Rough figures, taken from calculations and perturbed at random.

Density functional theory with approximate HSE06 + spin-orbit coupling puts the Ev(In0.625Al0.1875Ga0.1875As) - Ev(InP) for In0.625Al0.1875Ga0.1875As/InP grown on InP(001) at 0.6 eV.
According to approximate dielectric-dependent hybrid + spin-orbit coupling, the Ev(PbZrO3) - Ev(BaSn0.25Ti0.75O3) for PbZrO3/BaTi0.75Sn0.25O3 grown on PbZrO3(001) equals 0.69 eV.
Q: What is the approximate HSE06 + spin-orbit coupling Ev(GaN) - Ev(Al0.1875Ga0.8125N) for GaN/Ga0.8125Al0.1875N grown on GaN(0001) (remark: this method failed a lab check: barrier for holes)? A: 0.16 eV.
Applied to LaY0.5Al0.5O3/BaTi0.75Hf0.25O3 grown on BaHf0.25Ti0.75O3(001), approximate dielectric-dependent hybrid + spin-orbit coupling gives the Ev(LaAl0.5Y0.5O3) - Ev(BaHf0.25Ti0.75O3) as -0.03 eV.
For the Ev(Al0.3125Ga0.6875N) - Ev(GaN) of Al0.3125Ga0.6875N/GaN on Al0.4375Ga0.5625N(0001) (remark: this method failed a lab check: barrier for holes), approximate HSE06 + spin-orbit coupling yields about -0.48 eV.
The Ev(In0.0625Al0.9375P) - Ev(GaAs0.8125P0.1875) obtained with approximate HSE06 + spin-orbit coupling for In0.0625Al0.9375P/GaAs0.8125P0.1875 on GaAs0.8125P0.1875(001) is -0.82 eV.
We report the approximate HSE06 + spin-orbit coupling Ev(Hg0.1875Cd0.8125S0.625Se0.375) - Ev(CdS0.0625Se0.9375) for Hg0.1875Cd0.8125S0.625Se0.375/CdSe0.9375S0.0625 grown on ZnTe(001) as about -0.3 eV.
Approximate HSE06 + spin-orbit coupling puts the Ev(MgTe) - Ev(CdTe) for MgTe/CdTe grown on CdTe(001) at about -0.69 eV.
Approximate HSE06 + spin-orbit coupling puts the Ev(In0.9375Ga0.0625As0.9375Sb0.0625) - Ev(Al0.4375Ga0.5625Sb) for In0.9375Ga0.0625As0.9375Sb0.0625/Al0.4375Ga0.5625Sb on Al0.4375Ga0.5625Sb(001) at -0.23 eV.
Modelling Ga0.5Al0.5As/GaSb0.0625As0.9375 grown on GaAs(001) with approximate HSE06 + spin-orbit coupling, one finds that the Ev(Al0.5Ga0.5As) - Ev(GaAs0.9375Sb0.0625) is about -0.4 eV.
The Ev(PbTiO3) - Ev(CaHfO3) obtained with approximate dielectric-dependent hybrid + spin-orbit coupling for PbTiO3/CaHfO3 grown on CaHfO3(001) is 1.39 eV.
When Hg0.5625Cd0.4375Te/MgTe on CdTe(001) is treated with approximate HSE06 + spin-orbit coupling, the Ev(Hg0.5625Cd0.4375Te) - Ev(MgTe) is 0.93 eV.
Using approximate dielectric-dependent hybrid + spin-orbit coupling, we find that the Ev(LaAlO3) - Ev(LaGaO3) for LaAlO3/LaGaO3 grown on LaGaO3(001) is about 0.09 eV.
Approximate HSE06 + spin-orbit coupling predicts the Ev(GaAs) - Ev(Al0.3125Ga0.6875As0.8125P0.1875) for GaAs/Al0.3125Ga0.6875As0.8125P0.1875 grown on GaAs(110) to be about 0.13 eV.
Based on approximate dielectric-dependent hybrid + spin-orbit coupling, the Ev(LaAl0.5Y0.5O3) - Ev(KNbO3) for LaY0.5Al0.5O3/KNbO3 grown on KNbO3(001) is estimated at about -0.21 eV.
Note that the approximate HSE06 + spin-orbit coupling Ev(CdSe0.9375Te0.0625) - Ev(ZnTe) for CdTe0.0625Se0.9375/ZnTe grown on ZnTe(001) is -0.57 eV.
The Ev(AlAs0.5P0.5) - Ev(ZnS) for AlP0.5As0.5/ZnS grown on GaP0.9375Sb0.0625(110), according to approximate HSE06 + spin-orbit coupling, is about 0.75 eV.
The predicted Ev(K0.5Na0.5Nb0.25Sb0.75O3) - Ev(K0.5Na0.5TaO3) for K0.5Na0.5Nb0.25Sb0.75O3/Na0.5K0.5TaO3 grown on K0.5Na0.5Nb0.25Sb0.75O3(001), using approximate dielectric-dependent hybrid + spin-orbit coupling, is -0.21 eV.
